Estimated by a model fitted to DFT

At the ML-predicted HSE06 level, the nearest-neighbour configuration of the La_Hf substitutional defect and the O_i defect in monoclinic HfO2 (remark: shallow levels aren't counted) shows a -1/-3 charge-state transition energy above the VBM of 2.69 eV.
According to surrogate HSE06, a complex of a Zn atom occupying an Al site and an extra, interstitial Ni atom in theta-Al2O3 has a fixed-charge binding energy for Zn_Al(-1) + Ni_i(+2) → Zn_Al–Ni_i(+1) of 1.58 eV.